Predictions of a model fitted to DFT for possibly hypothetical materials (not first-principles results):

bilayer MnO
functional: ML-r²SCAN+rVV10
remark: this method failed a lab check
work of separation W_sep: 0.434 J/m2

bilayer LuBiTe3
functional: ML-r²SCAN+rVV10
remark: this method failed a lab check
work of separation W_sep: 0.283 J/m2